# Approximate values from a learned model for materials that may not exist (not first-principles results)

With ML-r²SCAN with HSE06 band edges, we obtain for interstitial F in Ba2Mg3F10 (C2/m) (remark: further charges may be stable) a donor level (0/+1) above E_v of 1.1 eV.